Surrogate-model predictions

ML-estimated r²SCAN+rVV10 predicts that the Ga(100)/SiO<sub>2</sub>(100) (P4<sub>3</sub>2<sub>1</sub>2) interface (remark: this method failed a lab check: work of separation) has an ideal work of separation (W<sub>sep</sub>) of 2 J/m².

ML-estimated r²SCAN+rVV10 predicts that the HgIn(10-14)/LiCl(100) interface (remark: this method failed a lab check: work of separation) has an ideal work of separation (W<sub>sep</sub>) of 0.3 J/m².

ML-estimated r²SCAN+rVV10 gives the Th(110)/K<sub>2</sub>Te(110) interface (remark: this method failed a lab check: work of separation) an ideal work of separation (W<sub>sep</sub>) of 0.6 J/m².

ML-estimated r²SCAN+rVV10 gives the TiAl(110)/TaN(11-20) (P-62m) interface an ideal work of separation (W<sub>sep</sub>) of 3.7 J/m².

ML-estimated r²SCAN+rVV10 gives the Mg(0001)–MoN(10−10) (δ-MoN type) interface (remark: this method has passed no lab check, and failed one on pairs that react) a separation work of 2 J/m².

ML-estimated r²SCAN+rVV10 predicts that the Mo<sub>2</sub>N(001)/KCl(100) interface (remark: this method failed a lab check: work of separation) has an ideal work of separation (W<sub>sep</sub>) of 0.6 J/m².

ML-estimated r²SCAN+rVV10 gives Pmc21 AlInN2(100) [wurtzite (11-20)] on I4mm BaSrTi2O6(110) [perovskite (100)] an ideal work of separation (W<sub>sep</sub>) of 2.7 J/m².

ML-estimated r²SCAN+rVV10 predicts that the Ru<sub>2</sub>Si(001)/YGe<sub>3</sub>(001) interface has an ideal work of separation (W<sub>sep</sub>) of 3.1 J/m².

ML-estimated r²SCAN+rVV10 gives the Ru(0001)/LiPb(10-11) interface an ideal work of separation (W<sub>sep</sub>) of 2.4 J/m².

ML-estimated r²SCAN+rVV10 gives Pbca ZnSb(001) on P-3m1 CaMg2As2(0001) an ideal work of separation (W<sub>sep</sub>) of 0.6 J/m².

ML-estimated r²SCAN+rVV10 predicts that F-43m NdPdBi(110) on Pnma SrIn2O4(001) has an ideal work of separation (W<sub>sep</sub>) of 1.6 J/m².

ML-estimated r²SCAN+rVV10 predicts that the Y<sub>2</sub>BiO<sub>2</sub>(001)/Na<sub>2</sub>S(111) interface (remark: this method failed a lab check: work of separation) has an ideal work of separation (W<sub>sep</sub>) of 0.6 J/m².

ML-estimated r²SCAN+rVV10 predicts that the Ta<sub>2</sub>C(0001)/CdSiAs<sub>2</sub>(110) interface (remark: this method failed a lab check: work of separation) has an ideal work of separation (W<sub>sep</sub>) of 3 J/m².

ML-estimated r²SCAN+rVV10 predicts that the BaHCl(101)/MgGeAs<sub>2</sub>(001) interface has an ideal work of separation (W<sub>sep</sub>) of 0.7 J/m².

ML-estimated r²SCAN+rVV10 predicts that the Ca(111)–Ta-terminated Ta<sub>2</sub>N(10−11) (ε-Fe2N type) interface (remark: this method has passed no lab check, and failed one on pairs that react) has a separation work of 2.5 J/m².

ML-estimated r²SCAN+rVV10 predicts that the Al(111)/TiB<sub>2</sub>(10-11) interface has an ideal work of separation (W<sub>sep</sub>) of 2.6 J/m².

ML-estimated r²SCAN+rVV10 gives the BaPd(010)/CoGe(110) interface an ideal work of separation (W<sub>sep</sub>) of 1.8 J/m².

ML-estimated r²SCAN+rVV10 predicts that the PdCoO<sub>2</sub>(01-12)/NiSi(001) interface has an ideal work of separation (W<sub>sep</sub>) of 2.5 J/m².

ML-estimated r²SCAN+rVV10 predicts that the LuIr<sub>2</sub>(111)/LaRu<sub>2</sub>(111) interface has an ideal work of separation (W<sub>sep</sub>) of 4 J/m².

ML-estimated r²SCAN+rVV10 gives the Sb<sub>2</sub>Te(0001)/CsAgO(110) interface (remark: this method failed a lab check: work of separation) an ideal work of separation (W<sub>sep</sub>) of 0.3 J/m².

ML-estimated r²SCAN+rVV10 gives the TiN(100)/ZnAl<sub>2</sub>Te<sub>4</sub>(100) interface (remark: this method failed a lab check: work of separation) an ideal work of separation (W<sub>sep</sub>) of 0.4 J/m².

ML-estimated r²SCAN+rVV10 gives the LaRh(010)/Mo<sub>2</sub>B(001) interface an ideal work of separation (W<sub>sep</sub>) of 3 J/m².

ML-estimated r²SCAN+rVV10 gives Pm-3m MgAg(100) on Immm V3B4(001) an ideal work of separation (W<sub>sep</sub>) of 2.6 J/m².

ML-estimated r²SCAN+rVV10 predicts that the Ca(111)–HfN(001) (rock salt type) interface (remark: this method has passed no lab check, and failed one on pairs that react) has a separation work of 1.4 J/m².